Machine-learning estimates (not calculations)

crystal; symmetry; method; interconnect figure of merit ρλ [×10⁻¹⁶ Ω m²]
Hf2Nb2Ir; I4/mmm, No. 139; ML-r²SCAN; 9.6
Zr12MnCo2CuAs4Pd2; Pm, No. 6; ML-r²SCAN; 31.7
Ni2GaCu3; R-3m, No. 166; ML-r²SCAN; 9.3
Mn4Ge2CPt; P1, No. 1; ML-r²SCAN; 32.4